## crystalline W<sub>3</sub>PtC<sub>4</sub>/HfSiO<sub>4</sub> interface
ML-DFT-r2SCAN results
remark: a learned potential made the glass; this method failed a lab check
effective work function: 4.68 eV

## Pd(001) on ZrO2-ended BaZrO3(001) (cubic perovskite structure)
ML-r2SCAN+rVV10 with HSE06 band edges results
electron barrier: 2.29 eV

## P-6m2 TaN(10-10) on P21 HfZrO4(001) [ferroelectric hafnia (100)]
ML-r2SCAN+rVV10 with HSE06 band edges results
remark: this method failed a lab check
electron barrier: 2.36 eV

## KFeTiSe3 (P21/m), (10-1) surface
ML-r2SCAN+rVV10 results
work function: 3.50 eV

## BiCrO3 (P-1)
ML-DFT-HSE06 results
electronic permittivity: 5.80

## Rb3Au3Sn4 (P-3m1), (01-13) surface
ML-DFT (LDA) results
work function: 3.25 eV

## Zr<sub>5</sub>Ge<sub>2</sub>C<sub>3</sub> (R-3m, no. 166)
ML-DFT-r2SCAN results
bulk modulus: 165 GPa

## amorphous La59Si30Pt11 oxide
an ML model of a learned potential results
density: 5.28 g/cm³

## C<sub>8</sub>H<sub>6</sub>AgF<sub>6</sub>N<sub>4</sub>P (Fdd2, no. 43)
ML-DFT-HSE06 results
predicted band gap: 3.50 eV

## RbCuO<sub>3</sub> (Cc, no. 9)
ML-DFT-HSE06 results
formation energy: -0.66 eV/atom

## amorphous P90Mg6Ge4 oxide
ML-r2SCAN+rVV10 results
remark: a learned potential made the glass
formation energy: -2.26 eV/atom

## Mn<sub>2</sub>CoAl (P4mm, no. 99), neutral aluminum vacancy (V<sub>Al</sub>), Al-rich
ML-DFT-r2SCAN results
formation energy: 2.53 eV

## RhPd<sub>3</sub>Sn<sub>2</sub> (010) (Pmc2<sub>1</sub>, no. 26)
ML-r2SCAN+rVV10 results
surface energy: 1.62 J/m2

## amorphous Al18As15Ta67
ML-r2SCAN+rVV10 results
remark: a learned potential made the glass
density: 13.02 g/cm³

## ML InSe contacted by TaC (100)
ML-r2SCAN+rVV10 with HSE06 band edges results
remark: this method failed a lab check
electron barrier: -0.01 eV

## amorphous Zr oxynitride with 62% N
ML-r2SCAN+rVV10 results
remark: a learned potential made the glass
formation energy: -2.39 eV/atom

## amorphous Sr56Si44 oxide
an ML model of a learned potential results
density: 3.72 g/cm³

## CdInAsS (R3m), Pd on In's site
ML-DD-RSH-CAM results
remark: further charges may be stable
transition level above valence band (+1/0): 0.23 eV

## Rb<sub>2</sub>LiNbS<sub>4</sub> (Fddd, no. 70)
ML-DFT-r2SCAN results
electronic permittivity by r2SCAN: 3.55

## Fm-3m AgCl (110)/I-42m Cu<sub>2</sub>WS<sub>4</sub> (001) stack
ML-r2SCAN+rVV10 results
remark: this method failed a lab check
work of separation: 0.40 J/m²

## Ca<sub>5</sub>As<sub>3</sub>F (I4/mcm, no. 140)
ML-r2SCAN and r2SCAN+rVV10 results
static dielectric constant: 23.0

## La<sub>5</sub>In<sub>3</sub>CoCuPt<sub>4</sub> (Immm, no. 71)
ML-DFT-r2SCAN results
shear modulus: 25.4 GPa

## ZnCdSe (50% Zn)/MgSSe (68.75% Se) heterojunction, pseudomorphic on Zn<sub>0.25</sub>Cd<sub>0.3125</sub>Mg<sub>0.4375</sub>S<sub>0.75</sub>Se<sub>0.25</sub>(001)
ML-HSE06+SOC results
remark: this method failed a lab check
electron barrier from the first layer into the second: 0.94 eV

## Ba2CoSbO6 (I4/mmm)
ML-r2SCAN+U results
static dielectric constant: 27.1

## Ag<sub>2</sub>CdZn<sub>3</sub>Ga<sub>2</sub>S<sub>8</sub> (P1, no. 1), interstitial hydrogen atom (H<sub>i</sub>), at the chemical potential limit most favorable to the defect
ML-r2SCAN with HSE06 band edges results
remark: further charges may be stable
formation energy with Fermi level in mid gap: 1.44 eV

## As<sub>4</sub>S<sub>5</sub> (Cc, no. 9)
ML-DFT-r2SCAN results
predicted band gap: 2.13 eV

## Na<sub>5</sub>GdS<sub>4</sub> (Pmmn, no. 59)
ML-DFT-r2SCAN results
hole mass: 2.04 m_e

## Zn<sub>2</sub>Cu<sub>8</sub>AgAu<sub>13</sub> (Pnnm, no. 58)
ML-DFT-r2SCAN results
shear modulus: 30.2 GPa

## glassy S<sub>0.4</sub>Se<sub>0.26</sub>Te<sub>0.18</sub>Si<sub>0.16</sub>
ML-r2SCAN+D3 results
remark: a learned potential made the glass
formation energy: -0.28 eV/atom

## glassy silicon-carbon (72 at.% Si and 28 at.% C, density 3.125 g/cm³)
ML-r2SCAN+rVV10 results
remark: a learned potential made the glass
formation energy: 0.23 eV/atom

## In<sub>2</sub>MoO<sub>5</sub> (P2<sub>1</sub>/c, no. 14)
ML-r2SCAN+U and HSE06 results
static dielectric constant: 25.4

## ScPdPtAu (I-4m2, no. 119)
ML-DFT-r2SCAN results
bulk modulus: 171 GPa